Surrogate-model predictions for known or invented materials (not simulated directly).

When the Tl(0001)/CaF2(111) (fluorite type) interface is calculated with ML-r2SCAN+rVV10 (remark: this method failed a lab check), the work of separation is 0.28 J/m².